Estimated by a model fitted to DFT

Compound  Space group  System  Method  Remark  Result
orthorhombic Si2N2O  -  C on the Si sublattice in the first coordination shell of Cl substituting for O  ML-HSE06  shallow levels aren't counted  depth of the -1/-3 level below the CBM 0.37 eV
fluorite CeO2  -  F at an O site paired with a Na interstitial  ML-estimated HSE06  -  association energy for F_O(+1) + Na_i(+1) → F_O–Na_i(+2) 0 eV
Si  Fd-3m  interstitial B atoms in the 0 charge state, diamond-cubic  ML-predicted r2SCAN  -  hopping barrier for long-range diffusion 0.85 eV
4H-SiC  -  vacant Si site beside Au substituting for C  ML-estimated HSE06  shallow levels aren't counted  ε(-1/-2) above the valence band maximum 2.26 eV